Estimates, from a fitted model

For each compound: ML-estimated formation enthalpy [eV/atom]; ML-estimated Debye temperature Θ_D [K]; ML-estimated volume per atom [Å³]; ML-estimated bulk modulus [GPa]; ML-estimated highest optical phonon frequency [cm-1]
Gd2Pb: -0.66 180 29.6 52 140
Li3MoO3N: -1.88 430 12.34 45.5 1000
Sr3N2Cl2O5: -1.92 270 17.54 36.2 1300
TmIr3 [Pm-3m, No. 221]: -0.60 250 16.28 223 220
Al2GeO5: -2.93 720 10.66 155 980
K2Zn: 0.04 130 48.2 6.8 140
ErFeNi4: -0.31 350 13.66 154 300
RbRu: 0.39 120 36.6 17.5 310
As0.9P0.1: 0.00 250 22.2 37.8 370
GdRu: -0.30 230 20.4 104 190
Mg0.6Mn2.4O1.95: -1.78 490 11.17 121 430
NaPSeO5: -1.90 380 12.98 42.2 1100
Co6InAl: -0.14 350 12.45 161 320
Mg3CdBr8: -1.63 180 27.4 22.2 280
PtAu2I8: -0.13 110 35.6 15.6 190
PrTa6CoO18: -3.02 390 12.03 193 930